Rough figures, taken from calculations and perturbed at random

[approximate HSE06] cubic BN, S on N's site next to Si on B's site: transition level for +2/+1 relative to the VBM = 4.1 eV
[approximate HSE06] diamond cubic Si (Fd-3m), Au replacing a Si atom: transition level above valence band (+1/0) = 0.26 eV
[approximate HSE06] B1 MgO, Li at a Mg site next to a Sc_Mg substitution (remark: at or just beyond a band edge in HSE06): ε(0/-1) referenced to the valence band edge = 6.31 eV
[approximate HSE06] alpha-Al2O3 (R-3c), Ca on Al's site next to N on O's site: transition level above valence band (-1/-2) = 4.52 eV
[approximate HSE06] Si2N2O (Cmc21), P on the Si site (remark: some electrons of P_Si(-3) may be the host's own): transition level for -1/-3 relative to the VBM = 5.85 eV
[approximate HSE06] 2H-AlN, Zn_Al-V_Al pair (remark: Zn_Al–v_Al can rearrange into a lower defect): ε(-2/-3) − E_V = 3 eV
[approximate HSE06] hexagonal La2O3, 1NN complex of F occupying one O site with O at an interstitial site (remark: the host may rearrange around F_O–O_i(+2); the host may rearrange around F_O–O_i(+1)): thermodynamic charge transition level (+2/+1) from the valence band = 0.33 eV
[approximate HSE06] monoclinic Ga2O3, Fe_Ga substitution next to Ge on the Ga site: transition level above valence band (+2/+1) = 0.39 eV
[approximate HSE06] C (Fd-3m), interstitial C atom immediately neighbouring the Al_C substitutional defect: -1/-2 level, VBM-referenced = 4.03 eV
[approximate HSE06] monoclinic HfO2 (P21/c), substitutional Sn on the Hf sublattice next to a Sn_Hf substitution (remark: some electrons of Sn_Hf–Sn_Hf(-4) may be the host's own; the host may rearrange around Sn_Hf–Sn_Hf(-4)): -2/-4 thermodynamic level (from VBM) = 4.82 eV
[approximate HSE06] wurtzite GaN (P63mc), nearest-neighbor pair of a F_N substitution and C substituting for Ga (remark: the host may rearrange around C_Ga–F_N(-1); at or just beyond a band edge in HSE06): 0/-1 thermodynamic level (from VBM) = 3.46 eV
[approximate HSE06] β-Si3N4 (P63/m), single C atom replacing N and one Si atom in place of a host N atom side by side (remark: the host may rearrange around C_N–Si_N(+4); C_N–Si_N(+4) may not be converged; the host may rearrange around C_N–Si_N(+2)): thermodynamic +4/+2 level above the valence band = 0.64 eV
[approximate HSE06] monoclinic ZrO2, Ca_Zr-Sc_Zr pair (remark: the host may rearrange around Ca_Zr–Sc_Zr(0); the host may rearrange around Ca_Zr–Sc_Zr(-1)): transition level above valence band (0/-1) = 0.85 eV
[approximate HSE06] zinc-blende ZnS, nearest-neighbour pair of a vacancy on the Zn sublattice and the V_Zn defect (remark: v_Zn–v_Zn(-4) is lower with its parts further apart; v_Zn–v_Zn(-4) may not be converged; v_Zn–v_Zn can rearrange into a lower defect): transition level above valence band (-3/-4) = 2.74 eV
[approximate HSE06] wurtzite BeO (P63mc), H_i interstitial: +1/-1 level relative to the VBM = 5.54 eV
[approximate HSE06] zinc-blende AlAs (F-43m), Al vacancy (remark: v_Al can rearrange into a lower defect): thermodynamic charge transition level (-2/-3) from the valence band = 1.36 eV
[approximate HSE06] ZrSiO4 (I41/amd), La_Zr-N_O pair: thermodynamic charge transition level (+1/0) from the valence band = 1.75 eV
[approximate HSE06] 4H-SiC, Ti on Si's site next to interstitial C: -1/-2 charge-state transition energy above the VBM = 2.23 eV
[approximate HSE06] HfZrO4 (Pc), Mg on the Hf site paired with N at an O site, an ordered alloy (remark: the host may rearrange around Mg_Hf–N_O(0)): transition level above valence band (+2/0) = 2.53 eV
[approximate HSE06] bixbyite In2O3, first-neighbour pair formed by Ti substituting for In and the Zn_In substitutional defect: transition level above valence band (+1/0) = 1.41 eV
[approximate HSE06] anatase (TiO2), one N atom in place of a host O atom adjacent to F on the O sublattice (remark: F_O–N_O(+6) has rearranged away from the named sites; F_O–N_O(+6) may not be converged): ε(+6/0) above the valence band maximum = 2 eV
[approximate HSE06] alpha-quartz SiO2 (P3221), carbon replacing a silicon atom (remark: some electrons of C_Si(-2) may be the host's own; the host may rearrange around C_Si(-2)): E(0/-2) − E_VBM = 7.73 eV
[approximate HSE06] diamond-cubic Ge (Fd-3m), carbon at a germanium site next to carbon replacing a germanium atom: energy of the -1/-2 transition above the valence band top = 0.58 eV
[approximate HSE06] tetragonal SrTiO3 (I4/mcm), nearest-neighbor pair of a F_O substitution and substitutional Al on the Ti sublattice (remark: sensitive to the host's soft mode; the perfect host can distort, which the reference lacks): energy of the +1/0 transition above the valence band top = 0.25 eV